Within ML-DFT-r2SCAN, BaSrGeS4 (P21/m) (at a temperature of 300 K) is found to have an isotopically pure lattice thermal conductivity of 0.65 W/(m K).
Mg2MnSbO6 (P1) (at 300 K) was studied in ML-r2SCAN+U, where its isotopically pure lattice thermal conductivity equals 11.6 W/(m K).
InPO4·H2O (P-1) was studied in ML-DFT-r2SCAN, where its mean lattice thermal conductivity with one isotope of each element at 300 K by the Boltzmann equation in r2SCAN equals 4.0 W/(m K).
Sr2HfSnO6 (Fm-3m) (temperature: 300) was studied in ML-DFT-r2SCAN, where its mean lattice thermal conductivity with one isotope of each element at 300 K by the Boltzmann equation in r2SCAN equals 4.5 W/(m K).